{"formula": "amorphous Ga34Si29Sb27Sn10 oxide", "xc": "ML-r2SCAN+rVV10", "remark": "a learned potential made the glass", "volumetric mass density [g cm⁻³]": 4.52}
{"formula": "NbO(110) with a Pd(111) overlayer", "xc": "ML-r2SCAN+rVV10", "remark": "this method failed a lab check", "reversible work per unit area to separate the interface into two free surfaces [J m⁻²]": 3.63}
{"formula": "Cu2NiAs", "sg": "Cmcm, orthorhombic", "xc": "ML-r2SCAN meta-GGA", "plasma frequency ωp [eV]": 4.84}
{"formula": "YErNb6O12", "sg": "P-42m, tetragonal", "xc": "ML-r2SCAN, quasi-harmonic to first order", "αV/3 at 300 K (r2SCAN) [×10⁻⁶ K⁻¹]": 5.4}
{"formula": "MnNiAl4", "sg": "P1", "xc": "ML-r2SCAN meta-GGA", "formation energy from the elements [eV per atom]": -0.33}
{"formula": "In3AlN4", "sg": "P-43m", "case": "In on Al's site, in the growth that favours it most", "xc": "ML-r2SCAN with HSE06 band edges", "remark": "further charges may be stable", "ΔHf (EF = E_VBM + Eg/2) [eV]": 0.07}
{"formula": "(10-11) Cd5Bi2 surface", "sg": "R-3m, rhombohedral", "xc": "ML-r2SCAN meta-GGA", "E_surf [J m⁻²]": 0.35}
{"formula": "WO3(−101) with a Tl(0001) overlayer", "xc": "ML-r2SCAN+rVV10", "remark": "this method failed a lab check", "reversible work per unit area to separate the interface into two free surfaces [J m⁻²]": 0.63}
{"formula": "non-crystalline As50Te23S27", "xc": "ML-r2SCAN meta-GGA", "remark": "a learned potential made the glass", "zero-frequency dielectric constant": 15.2}
{"formula": "Mg2Ni5YB2", "sg": "P4/mbm, tetragonal", "case": "Y and Mg on each other's sites, charge: 0", "xc": "ML-r2SCAN meta-GGA", "E_f (close antisite pair) [eV]": 0.63}
{"formula": "two-layer CrTe3", "xc": "ML-r2SCAN+rVV10", "remark": "this method failed a lab check", "energy per unit area required to separate the layers [J m⁻²]": 0.417}
{"formula": "(110) Ca2CrTaO6 surface", "sg": "Fm-3m, cubic", "case": "from the bulk band edges", "xc": "ML-r2SCAN+U", "ionization potential [eV]": 5.90}
{"formula": "(01-15) Fe2Co2Cu surface", "sg": "R-3m, rhombohedral", "xc": "ML-RPBE", "*COOH adsorption energy ΔE from RPBE [eV]": -0.71}
{"formula": "crystalline CuPt on amorphous ZrO2", "xc": "ML-r2SCAN meta-GGA", "remark": "a learned potential made the glass", "work of separation W_sep without relaxation [J m⁻²]": 1.23}
{"formula": "non-crystalline 60.8SiO2·13.5B2O3·22.2ZrO2·3.5P2O5", "xc": "ML-r2SCAN with HSE06's shift", "remark": "a learned potential made the glass; this method failed a lab check", "predicted optical band gap (Tauc) [eV]": 6.04}
{"formula": "amorphous Si56Ti28P16 oxide", "xc": "ML-r2SCAN meta-GGA", "remark": "a learned potential made the glass", "zero-frequency dielectric constant": 6.25}
{"formula": "non-crystalline 60SiO2·28.9HfO2·11.1La2O3", "xc": "ML-r2SCAN with HSE06's shift", "remark": "a learned potential made the glass; this method failed a lab check", "predicted optical band gap (Tauc) [eV]": 6.24}
{"formula": "RbLaS2", "sg": "R-3m, rhombohedral", "xc": "ML-r2SCAN meta-GGA", "ε(0)": 11.9}
{"formula": "Fm-3m Cu(111) on a P-3m1 CaMg2N2(0001) substrate", "xc": "ML-r2SCAN+rVV10 with HSE06 band edges", "remark": "this method failed a lab check", "barrier height ΦBn [eV]": 2.48}
{"formula": "I-42d CuAlTe2(110)/Pbca HfO2(001) interface", "xc": "ML-r2SCAN+rVV10", "remark": "this method failed a lab check", "work per unit area to separate the interface into two free surfaces [J m⁻²]": 0.87}
{"formula": "In0.25Al0.5625Ga0.1875As/In0.0625Al0.9375As0.1875P0.8125 on GaAs(001)", "xc": "ML-HSE06 + SOC", "remark": "this method failed a lab check", "valence band lineup (In0.25Al0.5625Ga0.1875As measured from In0.0625Al0.9375As0.1875P0.8125) [eV]": 0.59}
{"formula": "Cu(110) contact to 1L WSi2N4", "xc": "ML-r2SCAN+rVV10", "ideal work of separation (unrelaxed) [J m⁻²]": 0.50}
{"formula": "AlGaSb2(001) with a Pt3Si overlayer", "xc": "ML-r2SCAN with HSE06 band edges", "remark": "this method failed a lab check", "barrier height ΦBn [eV]": 0.52}
{"formula": "BaTiO3/K0.5Na0.5SbO3 heterojunction on a (001) LSAT substrate", "xc": "an ML model of a dielectric-dependent hybrid + SOC", "remark": "this method failed a lab check", "valence band lineup (BaTiO3 measured from K0.5Na0.5SbO3) [eV]": 1.09}
{"formula": "Ge(111) with a Pd3B overlayer", "xc": "ML-r2SCAN with HSE06 band edges", "remark": "this method failed a lab check", "barrier height ΦBn [eV]": 0.66}
{"formula": "LaCeO2I2", "sg": "P4mm, tetragonal", "xc": "ML-r2SCAN+rVV10", "hole effective mass mh* [mₑ]": 38}
{"formula": "ZnSe(110) with a VIr overlayer", "xc": "ML-r2SCAN with HSE06 band edges", "remark": "this method failed a lab check", "barrier height ΦBn [eV]": 0.80}
{"formula": "Sr0.5Pb0.5Zr0.75Hf0.25O3/NaSbO3 heterojunction on a (001) KTa0.25Nb0.75O3 substrate", "xc": "an ML model of a dielectric-dependent hybrid + SOC", "remark": "this method failed a lab check", "valence band lineup (Sr0.5Pb0.5Zr0.75Hf0.25O3 measured from NaSbO3) [eV]": 1.48}
{"formula": "Y4AgS2", "sg": "Cmcm, orthorhombic", "xc": "ML-DFT (PBEsol)", "electrical resistivity at 300 K [μΩ cm]": 82}
{"formula": "monolayer WSi2N4 on AuAl2(111)", "xc": "ML-r2SCAN+rVV10 with HSE06 band edges", "remark": "this method failed a lab check", "barrier height ΦBn [eV]": 0.97}
{"formula": "P4/nmm LaOCl(001)/P42/mnm TiO2(110) interface", "xc": "ML-r2SCAN+rVV10 with HSE06 band edges", "valence band lineup (LaOCl measured from TiO2) [eV]": -0.07}
{"formula": "Si0.5625Ge0.4375/Si0.78125Ge0.21875 on Ge(001)", "xc": "ML-HSE06 + SOC", "remark": "this method failed a lab check", "conduction band lineup (Si0.78125Ge0.21875 measured from Si0.5625Ge0.4375) [eV]": -0.20}